Task: estimate the ML-DFT-r2SCAN result for Na₃AsP₂N₆ [I4̄2d].
Answer: predicted Eg^dir 3.86 eV

Task: estimate the ML-r²SCAN+rVV10 shifted to the HSE06 gap result for (NO)(SO₃F) [P2₁/c].
Answer: RI at 589 nm 1.71

Q: What does ML-DFT-r2SCAN give for LiN₅ [Pnma]?
A: The αel is 5.12 Å³ per formula unit.

Q: What does ML-r²SCAN+rVV10 give for BaAg₂TiSe₄ [I222] (for T = 300 K)?
A: The lattice thermal diffusivity (D_lat) is 0.346 mm²/s.